These notes report only estimates from a machine-learned model of what the named methods would give, not calculations or measurements. Some random noise has been added.

Density functional theory with ML-estimated HSE06 puts the E_bind for neutral pair from neutral constituents (energy released on pairing) for C on O's site next to interstitial Au in wurtzite ZnO (P63mc) at about 1.6 eV.
Applied to a Ti-vacancy complex (v_Si–Ti_Si) in diamond cubic Si (Fd-3m), ML-estimated HSE06 gives the complex binding energy (neutral defects, isolated defects minus complex) as 2.9 eV.
Based on ML-estimated r²SCAN, the interface segregation energy for substitutional Mg at the silicon(111) face beneath a layer of HfRh (remark: an idealized interface) is estimated at -3.3 eV.
In the case of the Hf_W substitutional defect and a single S vacancy in adjacent positions in the tungsten disulfide monolayer lattice, the defect-pair binding energy (all species neutral, positive for attraction) from ML-estimated HSE06 is about 1.0 eV.
The ML-estimated r²SCAN value of the segregation energy (best interface site versus semiconductor bulk, negative values favour pile-up) for a single B atom replacing Ge located at the germanium(111)/molybdenum disilicide boundary (remark: an idealized interface) is 0.2 eV.
With ML-estimated HSE06, the interstitial trapping energy for the complex formed when Fe at an interstitial site joins a vacancy whose nearest neighbours include four P in diamond-cubic germanium (Fd-3m) (remark: all defects neutral) is 3.7 eV.
Here the relaxed separation work for a layer of silver(111) on a substrate of ZrO2-terminated barium zirconate (001) with C impurities at 4.5e14 cm⁻² sandwiched between them (remark: this method failed a lab check: a work of adhesion's change between two substrates) is given by ML-estimated r2SCAN+rVV10 as 0.60 J m⁻².
Based on ML-estimated HSE06, the binding energy (positive if they attract) (between neutral defects) for the Sᵢ–Zn_{Si} center in zinc-blende SiGe (F4̄3m, alloy with ordered site occupancy) is estimated at 1.34 eV.
The relaxed work of adhesion obtained with ML-estimated r2SCAN+rVV10 for aluminum(001)/C54-type titanium disilicide (111) with B at 3.7 atoms per nm² between film and substrate (remark: this method has passed no lab check, and failed one on pairs that react) is 2.11 J m⁻².
Density functional theory with ML-estimated r²SCAN puts the interface segregation energy (lowest-energy interface site minus semiconductor bulk site) for a single Be atom replacing Si at an interface site in the ScNi5/SiGe(110) stack (remark: an idealized interface) at -1.32 eV.
This section concerns dinickel silicide (100) coated with tantalum(110), with 10.3 O atoms per square nanometre at the boundary (remark: this method has passed no lab check, and failed one on pairs that react), whose relaxed adhesion energy (work per area to split the interface, minimized over which surface keeps the impurity) in ML-estimated r2SCAN+rVV10 is 1.0 J m⁻².
The ML-estimated r²SCAN value of the work of separation for niobium(110) on niobium pentoxide (111) with O impurities at 4.0e14 cm⁻² where the two meet (remark: not checked against measurements) is 1.2 J m⁻².
We consider a substitutional vanadium dopant paired with a substitutional cadmium dopant in diamond cubic elemental silicon (Fd-3m, No. 227), for which the ML-estimated HSE06 pair binding energy for neutral defects (energy released on pairing) is 1.2 eV.
The entry for copper(111) deposited over C at an areal density of 9.3 nm^-2 on strontium orthotitanate (001) (remark: this method failed a lab check: a work of adhesion's change between two substrates) records the ML-estimated r2SCAN+rVV10 interfacial work of separation as 1.2 J m⁻².
For the binding energy of the complex (neutral pair from neutral constituents, > 0 is attractive) for H on O's site next to Zn on Sc's site in cubic Sc2O3 (Ia-3), the ML-estimated HSE06 value is 1.6 eV.
Going by ML-estimated HSE06, the binding energy (positive if they attract) (between neutral defects) for a substitutional Br atom paired with a substitutional Mn atom in C (carbon) (#227) should be about 5.74 eV.
The binding energy (positive if they attract) (between neutral defects) for the Si–Ti complex (SiS–TiMo) in molybdenite (MoS2) (P63/mmc, No. 194), according to ML-estimated HSE06, is 0.2 eV.
Result for a film of platinum(111) on lanthanum indate (001) with O at 0.86 monolayer coverage at the interface (remark: not checked against measurements), ML-estimated r²SCAN level, work of separation (relaxed, with the impurity staying on whichever surface gives the lower energy): about 0.7 J m⁻².
